| Crystal | Symmetry | System | Functional | Result |
|---|---|---|---|---|
| Y2Sc2C | P-3m1 | - | ML-DFT (r2SCAN) | wavelength of the dip in R(λ) 481 nm |
| Fe5CoB3 | Fmm2 | - | ML-DFT (r2SCAN) | Young's modulus E 349 GPa |
| C4H4Br2LiP8O6 | P21/c | - | ML-r2SCAN+rVV10 | bulk modulus B 16 GPa |
| InAlP (In fraction 0.0625)/AlAs, pseudomorphic on GaAs0.375Sb0.625(001) | - | - | ML-HSE06+SOC | estimated band gap of AlAs 1.54 eV |
| Fe15RhOLa15 | P-1 | - | ML-DFT (r2SCAN) | magnetisation μ_0M 0.403 T |
| C12H13N3S5 | P-1 | - | ML-r2SCAN+rVV10 | energy separation between the two highest valence bands 0.083 eV |
| ThTc2B2 | I4/mmm | - | ML-DFT (r2SCAN) | P-wave velocity V_P 5.22 km s⁻¹ |
| BaBr2F8 | I-4 | - | ML-DFT (r2SCAN) | estimated volume deformation potential of the minimum direct band gap 0.32 eV |
| GdNbSn4 | Cmcm | - | ML-DFT (r2SCAN) | energetic preference for ferromagnetism over the lowest-lying alternative ordering -8 meV per magnetic atom |
| La2MnZn2Ru4 | P4mm | - | ML-DFT (r2SCAN) | lowest bulk plasmon energy 12.1 eV |
| Ni2Np7O16 | I41/amd | neutral oxygen vacancy (V_O) | ML-r2SCAN+U | M_tot(with vacancy) − M_tot(pristine) 1.921 μB |
| NaEuNb2O6 | Fm-3m | - | ML-DFT (r2SCAN) | energetic preference for ferromagnetism over the lowest-lying alternative ordering 0 meV per magnetic atom |